Calculated results with some random noise added

## Si, complex of C at an interstitial site and substitutional Pt
approximate HSE06 results
remark: Pt_Si–C_i(0) can rearrange into a lower defect; the host may rearrange around Pt_Si–C_i(0); Pt_Si–C_i can rearrange into a lower defect
charge-state transition level (0/+1) referenced to the VBM: 0.71 eV